Predictions of a model fitted to DFT for materials that may not exist.

## MgPdPt2O6 (space group Cmmm), Li on Mg's site
ML-r2SCAN with HSE06 band edges results
remark: further charges may be stable
acceptor ionization energy (0/-): 0.15 eV

## SbSeS5 (space group P1), V_Se
ML-r2SCAN+rVV10 with HSE06 band edges results
remark: further charges may be stable
acceptor ionization energy (0/-): 1.72 eV

## ScPSe3S (space group P-1), F_Se
ML-r2SCAN+rVV10 with HSE06 band edges results
remark: further charges may be stable
acceptor ionization energy (0/-): 1.12 eV

## PdGeS3 (space group C2/m), Br_S
ML-HSE results
remark: further charges may be stable
acceptor ionization energy (0/-): 1.94 eV

## AlSi2C2N (space group P3m1), V_N
ML-r2SCAN with HSE06 band edges results
remark: further charges may be stable
acceptor ionization energy (0/-): 2.82 eV

## aluminum antimonide (space group P6_3mc), C_Sb
ML-HSE results
remark: further charges may be stable
acceptor ionization energy (0/-): 0.05 eV

## Ag2InGaS4 (space group I-4), V_Ag
ML-HSE results
remark: further charges may be stable
acceptor ionization energy (0/-): 0.07 eV